Estimates for ideal, clean interfaces

Compound; Method; Remark; Work of separation [J/m²]
LiI (100)/zinc-blende BN (110) interface; estimated r²SCAN+rVV10; -; 0.26
Pm-3m YbIn(110) on I4/m Nb21S8(110); estimated r²SCAN+rVV10; -; 2.75
Fm-3m TiC(100) on Pmn21 Cu2HgSiS4(010); estimated r²SCAN+rVV10; this method failed a lab check: work of separation; 0.94
V (100)/ZrAl₃ (001) interface; estimated r²SCAN+rVV10; -; 3.69
Im-3m W(100) on Fm-3m ZrO2(111); estimated r²SCAN+rVV10; this method failed a lab check: work of separation; 2.68
ThO₂ (110)/BaCu₂O₂ (001) interface; estimated r²SCAN+rVV10; -; 1.28
CuAu (101)/Ni₂Si (101); estimated r²SCAN+rVV10; this method has passed no lab check, and failed one on pairs that react; 2.96
WC (112̄0)/hexagonal NbN (101̄0) interface; estimated r²SCAN+rVV10; -; 3.32
NiSb₂ (101)/LiH (100) interface; estimated r²SCAN+rVV10; this method failed a lab check: work of separation; 0.43
Fm-3m RbBr(110) on R-3m NaLuS2(0001); estimated r²SCAN+rVV10; -; 0.65
Sb₂TeSe₂ (0001)/RuAl₂ (001) interface; estimated r²SCAN+rVV10; -; 0.95
I4/mmm TiGa3(112) on Cmcm CaAg(010); estimated r²SCAN+rVV10; -; 1.57
Pnma FeB(110) on Fm-3m Ag(111); estimated r²SCAN+rVV10; -; 2.06
Ce (001)/HfSiO₄ (101); estimated r²SCAN+rVV10; this method failed a lab check: a work of adhesion's change between two substrates; 1.92
CuAu (001)/hexagonal CdS (101̄0) interface; estimated r²SCAN+rVV10; this method failed a lab check: work of separation; 1.56
HoMg (100)/Rb₂PtC₂ (101̄0) interface; estimated r²SCAN+rVV10; this method failed a lab check: work of separation; 0.69
Fm-3m TiC(100) on P63/mmc Li3P(0001); estimated r²SCAN+rVV10; this method failed a lab check: work of separation; 0.73
Fm-3m NaI(100) on I4/mmm Cs2HgO2(001); estimated r²SCAN+rVV10; -; 0.21
Pnma Ca3SiO(100) on P42/mnm CoF2(100); estimated r²SCAN+rVV10; -; 1.99
IrGe₄ (0001)/Zr₂InN (0001) interface; estimated r²SCAN+rVV10; -; 3.85
Pd₂Si (0001)/NdSb (100) interface; estimated r²SCAN+rVV10; -; 1.78
Ta₂Ni (101)/Ti₆O (101̄0) interface; estimated r²SCAN+rVV10; -; 4.7
Ta (100)/Gd₂BiO₂ (103) interface; estimated r²SCAN+rVV10; -; 2.78
Pnma NiSi(001) on Pnma BaBr2(101); estimated r²SCAN+rVV10; this method failed a lab check: work of separation; 0.49